compound; space group; functional; remark; result
Cu8Pb(2-1-11); P-31m, no. 162; ML-r2SCAN; -; surface formation energy 1.02 J m⁻²
amorphous Ni–Nb–Fe (69 at.% Ni, 17 at.% Nb and 14 at.% Fe); -; ML-r2SCAN; "a learned potential made the glass; the modulus is about 15% above a fully relaxed glass's"; Young's modulus (Y) 137 GPa